Approximate values: calculated results with some random noise added.

Going by approximate HSE, the E_b (Fermi level at the conduction band minimum, > 0 is attractive) for Al_Si-C_N in sinoite (Si₂N₂O) should be about -1.13 eV.
The E_b ((Y_Zr–Fᵢ)⁰ formed from Y_Zr⁻ + Fᵢ⁺, > 0 is attractive) for Y on Zr's site next to interstitial F in monoclinic ZrO2 (P21/c) (remark: Y_Zr–F_i(0) can rearrange into a lower defect; the host may rearrange around Y_Zr–F_i(0); Y_Zr–F_i can rearrange into a lower defect; F_i(+1) can rearrange into a lower defect; F_i can rearrange into a lower defect), according to approximate PBE0, is 1.9 eV.
Result for N_O-Hᵢ in corundum (Al₂O₃), approximate PBE0 level, E_b ((N_O–Hᵢ)⁺ formed from N_O⁰ + Hᵢ⁺, > 0 is attractive): about 0.52 eV.
The predicted E_b (Fermi level at the valence band maximum, > 0 is attractive) for S_C-Si_C in 4H-SiC (P6₃mc), using approximate HSE, is about -0.3 eV.
Property: E_b (Fermi level at the host's own trapped hole's level, > 0 is attractive); system: C_O-Cl_O in monoclinic Ga₂O₃ (remark: C_O–Cl_O(+5) may not be converged; the host may rearrange around C_O–Cl_O(+5); C_O(+5) may not be converged); approximate HSE value: -1.57 eV.
Q: What is the approximate HSE E_b ((Hf_Al–Mg_Al)²⁺ formed from Hf_Al⁺ + Mg_Al⁺, > 0 is attractive) for Hf_Al-Mg_Al in rhombohedral LaAlO₃? A: -0.09 eV.
Note that the approximate r²SCAN E_b ((Sc_Hf–Va_O)⁺ formed from Sc_Hf⁻ + Va_O²⁺, > 0 is attractive) for Sc on Hf's site next to a vacancy of O in HfZrO4 (Pc, an ordered alloy) is 0.88 eV.
For C_O-N_O in alpha-Al₂O₃, we find the approximate r²SCAN E_b ((C_O–N_O)³⁻ formed from C_O²⁻ + N_O⁻, > 0 is attractive) to be -0.42 eV.
Evaluating the E_b (Fermi level at the conduction band minimum, > 0 is attractive) for As on Si's site next to P on Si's site in 4H-SiC (P63mc) with approximate HSE gives 0.02 eV.
Estimated E_b ((C_O–La_Zr)³⁺ formed from C_O⁴⁺ + La_Zr⁻, > 0 is attractive) for C_O-La_Zr in hafnium zirconium oxide HfZrO₄ (Pc, modeled as an ordered alloy) (remark: the host may rearrange around C_O–La_Zr(+3); the host may rearrange around C_O(+4)) (approximate HSE): 0.87 eV.
